Rough figures, taken from calculations and perturbed at random

Q: What does approximate r2SCAN give for Si migration by the interstitial mechanism in HfO2 [P21/c] (monoclinic, charge +4)?
A: The migration energy (within the (1 0 0) plane) is 2.3 eV.